AgCo6Al5 in Cmmm by ML-DFT-r2SCAN → isochoric specific heat capacity (298 K) 0.44 kJ/(kg K)
Mg7Ge2 in Cmmm by ML-DFT-r2SCAN → imaginary part of the dielectric constant due to interband transitions at 1.25 eV 39
Sr2Ca2Be3(SO4)F12 in P-4m2 by ML-DFT-r2SCAN → Young's modulus 85 GPa
CaRa2P2 in P-3m1 by ML-DFT-HSE06 → below-bandgap Fresnel reflectance 0.22